Estimates, from a fitted model

Columns: ML-estimated melting point [K]; ML-estimated atomic volume [Å³ per atom]; ML-estimated Debye temperature [kelvin]; ML-estimated formation enthalpy [eV/atom]; ML-estimated modulus of elasticity [GPa]
TcHO4, 491 12.90 262 -1.3 29
Ir$_{2}$Hg$_{6}$NdCs$_{3}$, 823 31.0 102 -0.24 31
PrRb$_{3}$I$_{6}$, 882 48.4 104 -1.7 13
Rb3ZnCl5 [I4/mcm], 796 31.0 168 -2.1 20
AuSe$_{2}$, 868 23.1 173 -0.05 45
rhombohedral Mn$_{4}$As$_{3}$ [R3c], 1209 16.27 285 -0.33 90
Na0.4Se1.6KSb, 823 31.4 174 -0.8 25
MgPt2, 1817 15.86 268 -0.60 170
Al$_{6}$Ce, 1497 19.77 407 -0.31 120
YIn2.9Si0.1, 1284 24.2 209 -0.51 69
Pt$_{3}$Cr$_{2}$Se$_{2}$, 1302 16.69 210 -0.47 100
Nb$_{2}$Hf, 2130 19.53 185 -0.05 75
IN, 346 27.8 120 0.57 16
Pm$_{2}$O$_{2.97}$Rh$_{0.03}$, 2494 15.81 379 -3.8 150
InCl$_{3}$, 681 26.5 166 -1.4 20
Pd$_{7}$Cu, 1635 14.46 288 -0.05 140
Ni$_{2}$Ti, 1535 12.41 440 -0.37 220
Ga$_{2}$Li$_{2}$SiTe$_{6}$, 904 29.0 184 -0.57 34
orthorhombic TcN$_{6}$ [Cmcm], 503 14.03 273 0.62 34
SmCs$_{3}$Cl$_{6}$, 1111 38.9 142 -2.5 18
Si6Ni, 1083 16.30 534 -0.10 150
HgCa$_{2}$Cl$_{6}$, 803 27.4 177 -2.1 24
CdCl$_{1.6}$I$_{0.4}$, 824 27.4 163 -1.2 27
EuLi, 795 33.9 164 -0.05 18
K$_{2}$SiAs$_{2}$Se$_{6}$, 744 28.5 167 -0.65 24
RuAgSe$_{4}$, 1034 20.6 224 -0.31 73
Sc$_{2}$SeO$_{2}$, 2139 14.38 484 -3.3 170
Cr$_{2}$W, 2436 13.15 471 0.05 320
tetragonal Sn$_{3}$Nb$_{5}$ [I4/mcm], 2056 19.17 314 -0.27 180
FeK$_{2}$Br$_{5}$, 748 30.8 147 -1.4 19
monoclinic Co$_{5}$Lu$_{2}$ [C2/m], 1525 14.66 273 -0.27 130
ZrAg6Te5, 1119 25.8 154 -0.35 39